Surrogate-model predictions

- NbAs(101) on top of MoB(001): estimated r2SCAN+rVV10 work of separation 3.2 J/m²
- WN(10-10) on top of Pd(100): estimated r2SCAN+rVV10 work of separation 2.2 J/m²
- Pb(111)/YPO4(100) interface: estimated r2SCAN+rVV10 (remark: this method failed a lab check: a work of adhesion's change between two substrates) work of separation 0.4 J/m²
- Be(10-11) on top of ZrTe(10-11): estimated r2SCAN+rVV10 work of separation 2.3 J/m²
- NdPt2(110) on top of Ba4Sb2O(001): estimated r2SCAN+rVV10 (remark: this method failed a lab check: work of separation) work of separation 1.5 J/m²
- Fm-3m ThN(100) on P4/mbm Ta3B2(100): estimated r2SCAN+rVV10 work of separation 2.4 J/m²
- Pm-3m TiRu(111) on P63/mmc MoTe2(0001): estimated r2SCAN+rVV10 (remark: this method failed a lab check: work of separation) work of separation 1.7 J/m²
- YPt2(110) on top of LaCd(110): estimated r2SCAN+rVV10 work of separation 2.9 J/m²
- hexagonal BN(0001) on top of ZnSiO3(100): estimated r2SCAN+rVV10 work of separation 0.6 J/m²
- I41md TaP(101) on R-3m Y2C(0001): estimated r2SCAN+rVV10 work of separation 3.8 J/m²
- ZnPtF6(01-12) on top of RhF3(01-12): estimated r2SCAN+rVV10 work of separation 1.8 J/m²
- PdGe(101) on top of GeS(100): estimated r2SCAN+rVV10 (remark: this method failed a lab check: work of separation) work of separation 1 J/m²
- HfC(100) on top of BiS2(110): estimated r2SCAN+rVV10 (remark: this method failed a lab check: work of separation) work of separation 0.9 J/m²
- ZnPtF6(01-12) on top of MgTiO3(01-12): estimated r2SCAN+rVV10 work of separation 1.3 J/m²
- W(110)/BaF2(111) interface: estimated r2SCAN+rVV10 (remark: this method failed a lab check: a work of adhesion's change between two substrates) work of separation 0.7 J/m²
- Co2FeAl(100) on top of ScPO4(110): estimated r2SCAN+rVV10 (remark: this method failed a lab check: work of separation) work of separation 1.1 J/m²
- Ir3Si(001) on top of ThN(100): estimated r2SCAN+rVV10 work of separation 3.9 J/m²
- Fe(110) on top of BaH2(100): estimated r2SCAN+rVV10 (remark: this method failed a lab check: work of separation) work of separation 1.8 J/m²
- CoGa3(001) on top of TbZn(111): estimated r2SCAN+rVV10 work of separation 2.9 J/m²
- WC(10-11) on top of NbP(101): estimated r2SCAN+rVV10 work of separation 3.7 J/m²
- P-62m Pt2Ge(10-11) on Fm-3m AgBr(110): estimated r2SCAN+rVV10 (remark: this method failed a lab check: work of separation) work of separation 1.2 J/m²
- Fm-3m Rb2Se(111) on Cmcm InVO4(010): estimated r2SCAN+rVV10 work of separation 0.5 J/m²
- fcc Co(110) on top of Sc2Te3(001): estimated r2SCAN+rVV10 (remark: this method failed a lab check: work of separation) work of separation 1.5 J/m²
- Cr3C2(001) on top of Na(110): estimated r2SCAN+rVV10 work of separation 1.3 J/m²
- fcc Co(110) on top of Sc5Si3(10-10): estimated r2SCAN+rVV10 work of separation 4 J/m²
- TaRu(111) on top of AlP(111)A: estimated r2SCAN+rVV10 (remark: this method failed a lab check: work of separation) work of separation 3.3 J/m²
- SrTl(100) on top of TiAl(110): estimated r2SCAN+rVV10 work of separation 2.2 J/m²
- Ag3PS4(100) on top of SrY2O4(001): estimated r2SCAN+rVV10 work of separation 0.8 J/m²
- Be(0001)/Zr-ended CaZrO3(010) interface: estimated r2SCAN+rVV10 (remark: this method failed a lab check: a work of adhesion's change between two substrates) work of separation 1.5 J/m²
- tetragonal MoO2(100) on top of SiO2(100) [P41212]: estimated r2SCAN+rVV10 (remark: this method failed a lab check: work of separation) work of separation 2.8 J/m²
- PtSi(100) on top of La2O2Se(0001): estimated r2SCAN+rVV10 (remark: this method failed a lab check: work of separation) work of separation 1.8 J/m²
- BaPd(111) on top of PtSi(100): estimated r2SCAN+rVV10 work of separation 2.2 J/m²